Output of a DFT surrogate (not calculations):

ML-r²SCAN+U run on Ca2MnNiGe4O12 [C2/c] (remark: without LO-TO splitting) finished: ω_max(Γ) = 847 cm-1
ML-r2SCAN meta-GGA run on monoclinic FeBr2·4H2O [No. 14] (remark: without LO-TO splitting) finished: ω_max(Γ) = 3719 cm-1
ML-r²SCAN+rVV10 run on orthorhombic SrInP [No. 62] (remark: without LO-TO splitting) finished: ω_max(Γ) = 295 cm-1
ML-r²SCAN+rVV10 run on monoclinic AsBa2AlN4 [No. 11] (remark: without LO-TO splitting) finished: ω_max(Γ) = 865 cm-1
ML-r2SCAN meta-GGA run on tetragonal Ag2MgSnS4 [No. 121] (remark: without LO-TO splitting) finished: ω_max(Γ) = 359 cm-1
ML-r²SCAN+rVV10 run on SrCaTeS [R3m] (remark: without LO-TO splitting) finished: ω_max(Γ) = 241 cm-1
ML-r²SCAN+rVV10 run on orthorhombic CdBa4Te4Se [No. 44] (remark: without LO-TO splitting) finished: ω_max(Γ) = 152 cm-1
ML-r2SCAN meta-GGA run on monoclinic Sr2CuAsN [No. 11] (remark: without LO-TO splitting) finished: ω_max(Γ) = 586 cm-1
ML-r²SCAN+rVV10 run on tetragonal ordered Sn0.5Ge0.5S2 [No. 112] (remark: without LO-TO splitting) finished: ω_max(Γ) = 421 cm-1
ML-r²SCAN+rVV10 run on monoclinic Zn2Si2S6 [No. 12] (remark: without LO-TO splitting) finished: ω_max(Γ) = 581 cm-1
ML-r2SCAN meta-GGA run on KNaTiF6 [Cmmm] (remark: without LO-TO splitting) finished: ω_max(Γ) = 641 cm-1
ML-r2SCAN meta-GGA run on tetragonal Hf2ZrPt4Sb4 [No. 121] (remark: without LO-TO splitting) finished: ω_max(Γ) = 221 cm-1
ML-r2SCAN meta-GGA run on monoclinic Hf3ZnInFeF18 [No. 10] (remark: without LO-TO splitting) finished: ω_max(Γ) = 654 cm-1
ML-r2SCAN meta-GGA run on Rb4HfO4 [P-6] (remark: without LO-TO splitting) finished: ω_max(Γ) = 692 cm-1
ML-r2SCAN meta-GGA run on tetragonal Pd4Hg5Te [No. 115] (remark: without LO-TO splitting) finished: ω_max(Γ) = 170 cm-1
ML-r²SCAN+rVV10 run on tetragonal BaYAlTe4 [No. 125] (remark: without LO-TO splitting) finished: ω_max(Γ) = 333 cm-1